Surrogate-model predictions

| Compound | Method | Remark | Work of separation [J/m²] |
|---|---|---|---|
| TiRu (110) (Pm-3m)/HfSi (001) (Pnma) junction | surrogate r²SCAN+rVV10 | - | 3.6 |
| RbNdS2 (10-14) (R-3m)/RbNdSe2 (10-14) (R-3m) junction | surrogate r²SCAN+rVV10 | - | 0.95 |
| Co3O4 (100) (Fd-3m)/VFeSb (100) (F-43m) junction | surrogate r²SCAN+rVV10 | - | 3.87 |
| LaMg (110) (Pm-3m)/BeS (110) (F-43m) junction | surrogate r²SCAN+rVV10 | this method failed a lab check: work of separation | 1.01 |
| NbP (103) (I41md)/Co2B (101) (I4/mcm) junction | surrogate r²SCAN+rVV10 | - | 3.29 |
| Fe (110) (Im-3m)/ScGe (111) (Cmcm) junction | surrogate r²SCAN+rVV10 | - | 2.95 |
| BiOBr (001) (P4/nmm)/NaLuS2 (10-14) (R-3m) junction | surrogate r²SCAN+rVV10 | - | 0.45 |
| Bi2O2Se (103) (I4/mmm)/NaRhO2 (10-14) (R-3m) junction | surrogate r²SCAN+rVV10 | - | 1.09 |
| WC (10-10) (P-6m2)/NbGa3 (001) (I4/mmm) junction | surrogate r²SCAN+rVV10 | - | 3.62 |
| Fm-3m Rh2P(100) on Fm-3m Rh(111) | surrogate r²SCAN+rVV10 | - | 4.48 |
| P4/mmm CoPt(001) on C2/c SrGa4O7(110) | surrogate r²SCAN+rVV10 | this method failed a lab check: work of separation | 1.81 |
| MgCu2 (110) (Fd-3m)/LaZn5 (10-10) (P6/mmm) junction | surrogate r²SCAN+rVV10 | - | 2.95 |
| Tl (0001)/Mg-terminated MgB2 (0001) interface | surrogate r²SCAN+rVV10 | this method has passed no lab check, and failed one on pairs that react | 1.3 |
| P-6m2 ZrTe(10-10) on P6/mmm VB2(10-11) | surrogate r²SCAN+rVV10 | - | 0.8 |
| P-421c Pd4Se(100) on P4/nmm SmSF(001) | surrogate r²SCAN+rVV10 | this method failed a lab check: work of separation | 1.7 |
| ScGe (010) (Cmcm)/Er2O2Se (0001) (P-3m1) junction | surrogate r²SCAN+rVV10 | this method failed a lab check: work of separation | 1.45 |
| P4/mcc TaTe4(100) on P6/mmm ZrB2(0001) | surrogate r²SCAN+rVV10 | - | 2.52 |
| Ge (110) (Fd-3m)/FeAs2 (010) (Pnnm) junction | surrogate r²SCAN+rVV10 | - | 1.39 |
| TiTc (100) (Pm-3m)/Si3Ge (112) (P-4m2) [diamond structure (110)] junction | surrogate r²SCAN+rVV10 | this method failed a lab check: work of separation | 5.17 |
| ZrTe5 (021) (Cmcm)/Ta2AlC (0001) (P63/mmc) junction | surrogate r²SCAN+rVV10 | - | 2.5 |
| Nb (110)/Nb2O5 (100) interface | surrogate r²SCAN+rVV10 | this method failed a lab check: a work of adhesion's change between two substrates | 3 |
| I-4 Zr3Te(110) on P21/c Pd7Se2(001) | surrogate r²SCAN+rVV10 | - | 4.68 |
| Fd-3m NdPt2(110) on P4/nmm BiOF(001) | surrogate r²SCAN+rVV10 | this method failed a lab check: work of separation | 1.35 |
| LaOS (110) (Cmce)/PtS2 (0001) (P-3m1) junction | surrogate r²SCAN+rVV10 | - | 0.51 |